Compound & Space group & Case & Method & Remark & Result \\
\hline
SnBaP$_2$Se$_8$ (0001) surface & P$\bar{3}$ & from the bulk band edges & ML-HSE06 & - & ionisation energy 5.33 eV \\
PdCr$_3$O$_6$ & R3 & - & ML-r²SCAN+U & - & electron effective mass m* 4.5 m_0 \\
tin(IV) carbonate (Sn(CO$_3$)$_2$) & Pa$\bar{3}$ & - & ML-r2SCAN & - & ΔE$_f$ -1.49 eV atom⁻¹ \\
YInCrF6 & C2 & - & ML-r²SCAN+U & without LO-TO splitting & highest Γ-point phonon frequency 471 cm^-1 \\
RaLi$_2$P$_2$ & I4/mmm & - & ML-r²SCAN and r²SCAN+rVV10 & - & static ε$_r$ 15.7 \\
amorphous Si$_{0.53}$La$_{0.28}$Ti$_{0.19}$O$_{1.09}$N$_{0.513}$ & - & - & ML-HSE06 & a learned potential made the glass & estimated E$_g$ (with band tails) 3.46 eV \\
AgYTeO & Pc & carriers: electrons & ML-HSE06 with spin-orbit coupling where it matters, over all directions & - & electron effective mass m* 0.52 m_0 \\
SnY (110) surface & Cmcm & - & ML-r2SCAN & - & workfunction 2.74 eV \\